Note: every value here is a machine-learned estimate of the named method's result; none was calculated or measured. Some random noise has been added.

Entry for Co(0001) deposited over 12.6 Mg atoms per square nanometre on tetragonal zirconia-type HfO2(001) (remark: this method failed a lab check: a work of adhesion's change between two substrates): ML-predicted r2SCAN+rVV10 relaxed work of separation (cost per unit area of detaching the film, with the impurity on the more favourable face) = 1.1 J/m2.
In the ML-predicted r2SCAN+rVV10 description of the CuAu(101)/rock salt-type LiF(001) interface with B at a coverage of 2/3 ML (remark: this method failed a lab check: a work of adhesion's change between two substrates), the separation energy per unit area (after relaxation, impurity kept on the side that minimizes the energy) is about 0.5 J/m2.
Note on W(110) bonded to aluminium diboride-type ScB2(10-11) with Cl at 13.1 atoms per nm² in between (remark: not checked against measurements): relaxed separation work (lower of the values for leaving the impurity on the film or on the substrate) with ML-predicted r2SCAN is 1.90 J/m2.
System: the Cu(001)/V2O5(001) (shcherbinaite structure) junction incorporating 9.8 F atoms per square nanometre (remark: not checked against measurements); functional: ML-predicted r2SCAN; interfacial work of separation (both surfaces relaxed, impurity retained by the one that binds it more strongly): about 0.1 J/m².
With the ML-predicted r2SCAN functional, the relaxed separation work for the CuAu(101)/B-ended NbB2(0001) (aluminium diboride structure) interface with C impurities at 1.2e15 cm⁻² (remark: not checked against measurements) works out to 0.5 J/m2.
Here the work of separation for an overlayer of K(110) on rock salt-type TiN(110) with 10.6 atoms/nm² of Cl at the buried interface (remark: this method has passed no lab check, and failed one on pairs that react) is given by ML-predicted r2SCAN+rVV10 as 0.8 J/m2.
